{"compound": "Co₂MoP₂Pt", "space_group": "I4₁/amd, tetragonal", "method": "ML-DFT-r2SCAN", "lowest plasma frequency [eV]": 2.44}
{"compound": "CaCu₆Zn₆", "space_group": "Immm, orthorhombic", "method": "ML-DFT-r2SCAN", "lowest plasma frequency [eV]": 5.42}